{"compound": "PtTe/ML ZrSe2", "method": "ML-r2SCAN+rVV10 with HSE06 band edges", "remark": "this method failed a lab check", "electron barrier [eV]": 0.2}